Calculated results with some random noise added

| formula | case | method | hopping barrier for long-range diffusion (within the (1 0 0) plane) [eV] |
|---|---|---|---|
| monoclinic HfO2 | +1 state of mobile interstitial Li | approximate HSE06 | 1.37 |